Crystal, Theory, Remark, Effective work function (EWF) [eV]
crystalline Ta3NiN4 gate electrode on a-HfO2, ML-DFT-r2SCAN, a learned potential made the glass; this method failed a lab check, 4.59
Sn3Ir on amorphous HfO2 with 7 O/nm² between them, ML-DFT-r2SCAN, a learned potential made the glass; this method failed a lab check, 4.75
Sr3Mg gate electrode on a-HfO2, ML-DFT-r2SCAN, a learned potential made the glass; this method failed a lab check, 3.22
Ca3W on amorphous HfO2, ML-DFT-r2SCAN, a learned potential made the glass; this method failed a lab check, 3.25
LaTa on amorphous SiO2, ML-DFT-r2SCAN, a learned potential made the glass; this method failed a lab check, 3.10
"AgIr gate electrode on a-HfO2, with 2 interfacial O atoms per nm²", ML-DFT-r2SCAN, a learned potential made the glass; this method failed a lab check, 4.83
"crystalline Mo3TaC4 gate electrode on a-ZrO2, with 4.5 interfacial O atoms per nm²", ML-DFT-r2SCAN, a learned potential made the glass; this method failed a lab check, 4.10
"crystalline W3Nb gate electrode on a-HfO2, with 2 interfacial O atoms per nm²", ML-DFT-r2SCAN, a learned potential made the glass; this method failed a lab check, 3.96
Bi3Tl gate electrode on a-HfO2, ML-DFT-r2SCAN, a learned potential made the glass; this method failed a lab check, 4.17
largely disordered NbZr on amorphous Al2O3 with 4.5 O/nm² between them, ML-DFT-r2SCAN, a learned potential made the glass; this method failed a lab check, 3.66
"LaTa gate electrode on a-Al2O3, with 2 interfacial O atoms per nm²", ML-DFT-r2SCAN, a learned potential made the glass; this method failed a lab check, 3.26
"Au3Tc gate electrode on a-HfO2, with 4.5 interfacial O atoms per nm²", ML-DFT-r2SCAN, a learned potential made the glass; this method failed a lab check, 5.64